Surrogate-model predictions

According to ML-HSE06, the +1 state of vacancy-mediated Co_C (V_C partner) in SiC (space group F-43m) (3C) has an energy barrier for diffusion (excluding formation) of 5.62 eV.

According to ML-r2SCAN, C on O moving with a neighbouring V_O in charge state +2 in ZrO2 (space group P21/c) (monoclinic) has a long-range migration barrier of 2.24 eV.

At the ML-HSE06 level, Si-site N with an adjacent Si vacancy carrying total charge -2 in Si (diamond-cubic) shows a migration barrier of 2.22 eV.

According to ML-predicted r2SCAN, S_i [+2] in GeO2 (space group P42/mnm) (rutile) has a hopping barrier for long-range diffusion of 1.61 eV.

At the estimated r2SCAN level, Ti on interstitial sites, q = +3 in HfO2 (space group Pca21) (polar orthorhombic) shows a migration barrier of 2.78 eV.